Values estimated by a neural network for possibly hypothetical materials:

ML-r²SCAN run on Ca2Hf3ZrO10 (space group R3), (0001) surface finished: ionization potential = 5.28 eV
ML-r²SCAN+U run on NiNO4 (space group P2/c) finished: hole mass = 4.3 m_e